| Crystal | Symmetry | Case | Method | Remark | Transition level below conduction band (+1/0) [eV] |
|---|---|---|---|---|---|
| monoclinic Ga₁₅Sn₈TaO₃₂ | Cm, No. 8 | O self-interstitial | ML-HSE06 hybrid DFT | further charges may be stable | 2.2 |
| BaIn2O4 | P21/c | Y on O's site | ML-HSE06 hybrid DFT | further charges may be stable | 0.1 |
| tetragonal RbBeP | P4/nmm, No. 129 | O replacing P | ML-HSE06 hybrid DFT | further charges may be stable | 0.3 |
| monoclinic W₂SeO₃ | Pm, No. 6 | Se-on-W antisite | ML-DD-RSH-CAM | further charges may be stable | 1.5 |
| orthorhombic yttrium oxytungstate | P2₁2₁2₁, No. 19 | H interstitial defect | ML-DD-RSH-CAM | further charges may be stable | 1.5 |
| orthorhombic GeAsSe | Pnna, No. 52 | Br replacing Se | ML-HSE06 hybrid DFT | further charges may be stable | 0.7 |
| rhombohedral CdGa₄P₄S | R3m, No. 160 | As replacing Ga | ML-r2SCAN with HSE06 band edges | further charges may be stable | 1.2 |
| orthorhombic PtSnSe | Pca2₁, No. 29 | Ga replacing Se | ML-HSE06 hybrid DFT | further charges may be stable | 0.5 |
| BaMg3(CO3)4 | R32 | F on O's site | ML-HSE06 hybrid DFT | further charges may be stable | 3.1 |
| orthorhombic RhGeSe | Pbca, No. 61 | F replacing Se | ML-r2SCAN with HSE06 band edges | further charges may be stable | 0.1 |
| cubic MgZrIrIn | F-43m, No. 216 | Sn replacing In | ML-HSE06 hybrid DFT | further charges may be stable | 0.0 |
| BaSr4Au2O8 | I4/mmm | Li on Sr's site | ML-r2SCAN with HSE06 band edges | further charges may be stable | 2.6 |
| trigonal Sr₃AlHfTaO₉ | P3m1, No. 156 | O self-interstitial | ML-DD-RSH-CAM | further charges may be stable | 4.8 |
| CuRhO2 | R-3m | Mg on Cu's site | ML-r2SCAN with HSE06 band edges | further charges may be stable | 0.2 |
| MgZnTe2 | I-42d | Al on Mg's site | ML-r2SCAN+rVV10 with HSE06 band edges | further charges may be stable | 0.2 |
| orthorhombic La₂HfSe₅ | Pnma, No. 62 | S replacing Se | ML-r2SCAN with HSE06 band edges | further charges may be stable | 1.5 |
| tetragonal palladium dioxide | I4₁/a, No. 88 | missing O atom | ML-DD-RSH-CAM | further charges may be stable | 1.6 |
| tetragonal CsAg₅Te₃ | P4₂/mnm, No. 136 | Sr replacing Ag | ML-DD-RSH-CAM | further charges may be stable | 0.0 |
| rhombohedral TeSe₂ | R-3m, No. 166 | N interstitial defect | ML-r2SCAN+rVV10 with HSE06 band edges | further charges may be stable | 0.1 |
| orthorhombic Sc₂Ti₃O₈S₂ | Pnnm, No. 58 | H interstitial defect | ML-HSE06 hybrid DFT | further charges may be stable | 0.6 |
| triclinic Ru₃Al₂Si₃ | P-1, No. 2 | Cu interstitial defect | ML-r2SCAN with HSE06 band edges | further charges may be stable | 0.0 |
| hexagonal Ba₃SbN | P6₃/mmc, No. 194 | C replacing Sb | ML-r2SCAN+rVV10 with HSE06 band edges | further charges may be stable | 0.9 |
| tetragonal AgZn₂InS₄ | I-42m, No. 121 | Al replacing Zn | ML-r2SCAN with HSE06 band edges | further charges may be stable | 0.0 |
| rhombohedral ordered Ga₀.₅Al₀.₅P | R3m, No. 160 | Bi replacing Al | ML-DD-RSH-CAM | further charges may be stable | 1.2 |